Surrogate-model predictions

wurtzite GaN, Zn on Ga's site next to interstitial C
functional: ML-predicted HSE06
binding energy (positive if they attract) (Fermi level at mid-gap): 1.35 eV

4H-SiC, nearest-neighbor pair of In replacing a Si atom and an Al atom occupying a Si site
functional: ML-predicted HSE06
binding energy of the -2 complex: -0.49 eV

B3 AlAs, complex of a F atom occupying an As site and Li replacing an Al atom
functional: ML-predicted HSE06
binding energy (positive if they attract) (Fermi level at mid-gap): 2.5 eV

C (Fd-3m), N_i defect adjacent to one Sn atom in place of a host C atom
functional: surrogate HSE06
energy gain upon Sn_C(0) + N_i(+1) → Sn_C–N_i(+1): 1.13 eV

Hf0.5Zr0.5O2 in hafnia's polar orthorhombic form, with Hf and Zr in alternate (001) planes, missing O atom beside Fe replacing a Hf atom
functional: surrogate HSE06
binding energy, neutral complex from neutral partners: 4.8 eV

SiGe, ordered as zinc blende (the real alloy is random), Ga on the Si site beside substitutional Ag on the Ge sublattice
functional: surrogate HSE06
binding energy for E_F pinned at mid-gap: 0.24 eV

monoclinic ZrO2, nearest-neighbour configuration of the P_Zr substitutional defect and substitutional I on the O site
functional: ML-HSE06
reaction energy gain for I_O(+1) + P_Zr(-1) → I_O–P_Zr(0): 1.54 eV

hexagonal La2O3 (P-3m1), complex of a Sn atom occupying a La site and Ta on the La site
functional: ML-HSE06
binding energy (positive if they attract) (Sn_La(+1) + Ta_La(+2) → Sn_La–Ta_La(+3)): 0.31 eV

diamond-cubic Ge (Fd-3m), Ag on Ge's site next to interstitial F
functional: surrogate HSE06
pair binding energy (Ag_Ge(0) + F_i(-1) → Ag_Ge–F_i(-1)): 0.58 eV

w-AlN, Mg in place of one Al atom next to Sc replacing an Al atom
functional: estimated HSE06
binding energy (Fermi level at mid-gap): 0 eV

m-HfO2, Nb_Hf-Na_i complex
functional: estimated HSE06
binding energy (positive if they attract) (Fermi level at the host's own trapped hole's level): -0.08 eV

α-Al2O3 (R-3c), As_O-W_Al pair
functional: surrogate HSE06
binding energy (positive if they attract) (Fermi level at mid-gap): 1.75 eV